Machine-learning estimates, not calculations

orthorhombic Fe3C (010) on top of cubic PdCu3 (111) was studied in ML-predicted r²SCAN+rVV10, where its work of separation equals 3.71 J m⁻². Within ML-predicted r²SCAN+rVV10, hexagonal BeO (10-10) on top of orthorhombic ZnGeN2 (100) is found to have a work of separation of 0.93 J m⁻². Within ML-predicted r²SCAN+rVV10, tetragonal CuGaSe2 (101) on top of tetragonal ZnSiAs2 (101) is found to have a work of separation of 0.62 J m⁻². monoclinic CoGe (100) on top of orthorhombic CoGe2 (111) was studied in ML-predicted r²SCAN+rVV10, where its work of separation equals 2.44 J m⁻². hexagonal Lu (10-10) on top of TaN (11-20) [P-6m2] was studied in ML-predicted r²SCAN+rVV10, where its work of separation equals 3.79 J m⁻². Within ML-predicted r²SCAN+rVV10, TiAl (101) bonded to SrVO3 (110) (remark: this method has passed no lab check, and failed one on pairs that react) is found to have a work of separation of 2.34 J m⁻². Fm-3m Co(100) on I4/mmm TiGa3(101) was studied in ML-predicted r²SCAN+rVV10, where its work of separation equals 3.78 J m⁻². Within ML-predicted r²SCAN+rVV10, tetragonal Zr2Ni (110) on top of tetragonal Ir3Si (101) is found to have a work of separation of 5.68 J m⁻². Within ML-predicted r²SCAN+rVV10, orthorhombic LaYO3 (100) on top of cubic PtP2 (100) is found to have a work of separation of 1.53 J m⁻². Pm-3m HoTl(110) on I4/mcm Cr5B3(001) was studied in ML-predicted r²SCAN+rVV10, where its work of separation equals 3.59 J m⁻². cubic ThSe (100) on top of cubic MgO (100) was studied in ML-predicted r²SCAN+rVV10 (remark: this method failed a lab check: work of separation), where its work of separation equals 0.39 J m⁻². cubic YAg (110) on top of cubic Li2Se (110) was studied in ML-predicted r²SCAN+rVV10 (remark: this method failed a lab check: work of separation), where its work of separation equals 0.86 J m⁻².